Properties predicted by machine learning for real and hypothetical materials (not first-principles results).

ML-r2SCAN with HSE06 band edges predicts that nitrogen on the oxygen site in rhombohedral Ge₃O₃Rh₂ [R3̄] (remark: further charges may be stable) has a (0/−) charge transition level above the VBM of 0.07 eV.